Neural-network predictions for known or invented materials

Q: What does ML-DFT (r2SCAN) give for RhVTa2 in P4/mmm?
A: The imaginary part of the dielectric constant due to interband transitions at 1.25 eV is 43.

Task: estimate the ML-DFT (r2SCAN) result for LaMgFe4 in F-43m.
Answer: imaginary part of the dielectric constant due to interband transitions at 1.25 eV 33

Task: estimate the ML-DFT (r2SCAN) result for MgRuAg2Ge4 in Amm2.
Answer: imaginary part of the dielectric constant due to interband transitions at 1.25 eV 28

Task: estimate the ML-DFT (r2SCAN) result for Nb5Mg3Ca in P21/m.
Answer: imaginary part of the dielectric constant due to interband transitions at 1.25 eV 35

Task: estimate the ML-DFT (r2SCAN) result for ErN2C2 in P4/mbm.
Answer: imaginary part of the dielectric constant due to interband transitions at 1.25 eV 0.9

Task: estimate the ML-DFT (r2SCAN) result for Au3Cr2Sc in I-4.
Answer: imaginary part of the dielectric constant due to interband transitions at 1.25 eV 27

Task: estimate the ML-DFT (r2SCAN) result for AlSc2Sb in Fd-3m.
Answer: imaginary part of the dielectric constant due to interband transitions at 1.25 eV 25

Task: estimate the ML-DFT (r2SCAN) result for BePd2Si in Cmcm.
Answer: imaginary part of the dielectric constant due to interband transitions at 1.25 eV 19

Task: estimate the ML-DFT (r2SCAN) result for Au2TmSr in P21/m.
Answer: imaginary part of the dielectric constant due to interband transitions at 1.25 eV 24

Q: What does ML-r2SCAN+rVV10 give for Bi2Pd2Y in I4/mmm?
A: The imaginary part of the dielectric constant due to interband transitions at 1.25 eV is 26.

Task: estimate the ML-DFT (r2SCAN) result for SnAu2Sc2 in P4/mbm.
Answer: imaginary part of the dielectric constant due to interband transitions at 1.25 eV 37

Task: estimate the ML-DFT (r2SCAN) result for NiHf6Si2 in P-62m.
Answer: imaginary part of the dielectric constant due to interband transitions at 1.25 eV 24

Q: What does ML-DFT (r2SCAN) give for As4OsRuRh in P3m1?
A: The imaginary part of the dielectric constant due to interband transitions at 1.25 eV is 18.

Q: What does ML-DFT (r2SCAN) give for Sr3Si2SnP6Pd12 in P4/mmm?
A: The imaginary part of the dielectric constant due to interband transitions at 1.25 eV is 19.

Task: estimate the ML-DFT (r2SCAN) result for Zn4Y5 in C2/m.
Answer: imaginary part of the dielectric constant due to interband transitions at 1.25 eV 28

Q: What does ML-r2SCAN+rVV10 give for SiMnSb2 in P4/nmm?
A: The imaginary part of the dielectric constant due to interband transitions at 1.25 eV is 28.

Q: What does ML-DFT (r2SCAN) give for InTi4B3 in P63/mmc?
A: The imaginary part of the dielectric constant due to interband transitions at 1.25 eV is 22.

Q: What does ML-r2SCAN+U give for PaCaBa2O6 in Fm-3m?
A: The imaginary part of the dielectric constant due to interband transitions at 1.25 eV is 0.46.

Q: What does ML-DFT (r2SCAN) give for Zr6RhZn5 in Immm?
A: The imaginary part of the dielectric constant due to interband transitions at 1.25 eV is 32.

Q: What does ML-DFT (r2SCAN) give for Re4Ti3Ge in Pmmm?
A: The imaginary part of the dielectric constant due to interband transitions at 1.25 eV is 30.

Q: What does ML-DFT (r2SCAN) give for Al2PdIrBa in I-4m2?
A: The imaginary part of the dielectric constant due to interband transitions at 1.25 eV is 23.

Q: What does ML-DFT (r2SCAN) give for La2Ni6AlSi in C2/m?
A: The imaginary part of the dielectric constant due to interband transitions at 1.25 eV is 34.

Q: What does ML-DFT (r2SCAN) give for Al7Rh5Ca in I4/mmm?
A: The imaginary part of the dielectric constant due to interband transitions at 1.25 eV is 26.

Task: estimate the ML-DFT (r2SCAN) result for Mn2TaTi2 in Cmcm.
Answer: imaginary part of the dielectric constant due to interband transitions at 1.25 eV 25

Q: What does ML-DFT (r2SCAN) give for Cr4TlCa2Sr2Si in Imm2?
A: The imaginary part of the dielectric constant due to interband transitions at 1.25 eV is 20.

Q: What does ML-DFT (r2SCAN) give for NbNPt2 in P4/mmm?
A: The imaginary part of the dielectric constant due to interband transitions at 1.25 eV is 28.

Task: estimate the ML-DFT (r2SCAN) result for RhPd8B2 in C2/m.
Answer: imaginary part of the dielectric constant due to interband transitions at 1.25 eV 35

Q: What does ML-DFT (r2SCAN) give for Mn3AuMo in Pm-3m?
A: The imaginary part of the dielectric constant due to interband transitions at 1.25 eV is 30.

Q: What does ML-DFT (r2SCAN) give for Ba3As2Si2 in C2/m?
A: The imaginary part of the dielectric constant due to interband transitions at 1.25 eV is 8.

Q: What does ML-DFT (r2SCAN) give for GaNi2Zr2 in C2/c?
A: The imaginary part of the dielectric constant due to interband transitions at 1.25 eV is 36.

Task: estimate the ML-DFT (r2SCAN) result for NbPd6Tl in P4/mmm.
Answer: imaginary part of the dielectric constant due to interband transitions at 1.25 eV 48

Q: What does ML-DFT (r2SCAN) give for CdOs2Ca2 in Immm?
A: The imaginary part of the dielectric constant due to interband transitions at 1.25 eV is 14.